Surrogate-model predictions

## ferroelectric orthorhombic hafnium dioxide, Lu_Hf–Mo_Hf
ML-predicted HSE results
remark: shallow levels aren't counted
transition level above valence band (+1/0): 2.89 eV

## aluminium oxide (R-3c, no. 167), Au diffusing interstitially, corundum, +2 charge state
estimated HSE results
migration barrier: 1.76 eV

## beta-gallia (C2/m, no. 12), Ag_Ga–Lu_Ga
estimated HSE results
binding energy (positive if they attract) (Ag_Ga(+1) + Lu_Ga(0) → Ag_Ga–Lu_Ga(+1)): 0.08 eV

## rutile titania, In_Ti–Sc_Ti
estimated HSE results
binding energy (positive if they attract) (between neutral defects): 0.42 eV

## IGZO (P2/m, no. 10), P diffusing interstitially, ordered crystalline, +3 charge state
estimated r²SCAN results
migration barrier: 1.69 eV

## silicon (Fd-3m, no. 227), Ba diffusing interstitially, diamond-cubic, +2 charge state
ML-predicted r²SCAN results
migration barrier: 1.25 eV

## CuAu-I ordered InGaAs2 (P-4m2), F on As's site next to interstitial In, an ordered alloy
ML-predicted HSE results
binding energy (positive if they attract) (Fermi level at the valence band's top): 0.28 eV

## 4H-silicon carbide (P6_3mc, no. 186), As_C–Si_C
surrogate HSE results
binding energy (positive if they attract) (As_C(+1) + Si_C(+1) → As_C–Si_C(+2)): -0.19 eV